Calculated results with some random noise added

Task: estimate the approximate HSE06 hybrid DFT result for the C-C pair (C_O–C_O) in polar orthorhombic hafnium(IV) oxide (Pca21) (remark: the host may rearrange around C_O–C_O(+6); C_O–C_O(+6) may not be converged; a level of C_O–C_O may be missing).
Answer: complex binding energy for C_O^{+3} + C_O^{+3} ⇌ (C_O–C_O)^{+6} (isolated defects minus complex) 1.62 eV

Q: What does approximate HSE06 hybrid DFT give for As on Si's site next to a vacancy of C in 4H-SiC (P63mc)?
A: The complex binding energy for neutral pair from neutral constituents (isolated defects minus complex) is 2.06 eV.